Fm-3m PbTe(100) deposited on Fd-3m ZnGa2O4(110) by ML-r2SCAN+rVV10 (remark: this method failed a lab check) => work of separation 0.7 J/m²
P63/mmc Ru(10-11) on Fm-3m Ir(111) by ML-r2SCAN+rVV10 (remark: this method failed a lab check) => work of separation 6.1 J/m²
Fm-3m LaSb(100) deposited on Amm2 BaTiO3(010), fit 3 by ML-r2SCAN+rVV10 (remark: this method failed a lab check) => work of separation 0.9 J/m²
Pmmn Cu3Sn(001) deposited on Pnma NdScO3(100) by ML-r2SCAN+rVV10 (remark: this method failed a lab check) => work of separation 1.0 J/m²
Fd-3m Ge(110) deposited on Fm-3m BaO(100) by ML-r2SCAN+rVV10 (remark: this method failed a lab check) => work of separation 0.7 J/m²
Pm-3m KMgF3(100) deposited on I4/mcm Fe2B(101) by ML-r2SCAN+rVV10 (remark: this method failed a lab check) => work of separation 1.0 J/m²
Cmcm VB(010) deposited on Pnma Cr3C2(001) by ML-r2SCAN+rVV10 (remark: this method failed a lab check) => work of separation 5.8 J/m²
P-3m1 Ta2C(01-11) deposited on P21 Te2O5(001) by ML-r2SCAN+rVV10 (remark: this method failed a lab check) => work of separation 3.1 J/m²
P63/mmc Tc(10-10) deposited on Pmc21 AlInN2(110) [wurtzite (10-10)] by ML-r2SCAN+rVV10 (remark: this method failed a lab check) => work of separation 3.0 J/m²
Pnma Co2Si(101) deposited on P3121 AlAsO4(01-12) by ML-r2SCAN+rVV10 (remark: this method failed a lab check) => work of separation 1.7 J/m²
R-3m Bi2Te2Se(0001) on P3221 SiO2(10-10), fit 2 by ML-r2SCAN+rVV10 (remark: this method failed a lab check) => work of separation 0.6 J/m²
P-4m2 AlInP2(100) [zincblende (110)] deposited on I4/mmm PbF4(001), fit 2 by ML-r2SCAN+rVV10 (remark: this method failed a lab check) => work of separation 3.3 J/m²
C2/m Al2O3(100) on P4/nmm CaHI(001) by ML-r2SCAN+rVV10 (remark: this method failed a lab check) => work of separation 0.2 J/m²
Fm-3m KBr(100) deposited on P63/m Nb3Te4(10-10) by ML-r2SCAN+rVV10 (remark: this method failed a lab check) => work of separation 0.4 J/m²
P-31m Ta2N(11-2-1) on Fm-3m BaTe(100) by ML-r2SCAN+rVV10 (remark: this method failed a lab check) => work of separation 1.2 J/m²
Fm-3m Ir(110) deposited on Pm-3m TiOs(110) by ML-r2SCAN+rVV10 (remark: this method failed a lab check) => work of separation 6.0 J/m²
P63/mmc Zn(0001) on P63/mmc MoSe2(0001) by ML-r2SCAN+rVV10 (remark: this method failed a lab check) => work of separation 0.4 J/m²
Fm-3m Ir(110) deposited on P-1 In4Sn3O12(001) by ML-r2SCAN+rVV10 (remark: this method failed a lab check) => work of separation 2.1 J/m²
Fm-3m Pd(111) deposited on Pm-3m CsPbCl3(110) by ML-r2SCAN+rVV10 (remark: this method failed a lab check) => work of separation 0.9 J/m²
I4/mcm TlInSe2(211) on Fd-3m Si(111) by ML-r2SCAN+rVV10 (remark: this method failed a lab check) => work of separation 1.4 J/m²
P42/mnm CrO2(110) deposited on P63/mmc Ta2AlC(0001) by ML-r2SCAN+rVV10 (remark: this method failed a lab check) => work of separation 4.9 J/m²
Pm-3m LaSn3(111) deposited on I-42d CuInSe2(101) by ML-r2SCAN+rVV10 (remark: this method failed a lab check) => work of separation 0.9 J/m²
P4/nmm BaZrN2(001) deposited on C2/m Gd3BiO3(100), fit 2 by ML-r2SCAN+rVV10 (remark: this method failed a lab check) => work of separation 1.0 J/m²
P63/mmc Ti2GaN(0001) on P63/mmc Sm(0001) by ML-r2SCAN+rVV10 (remark: this method failed a lab check) => work of separation 3.2 J/m²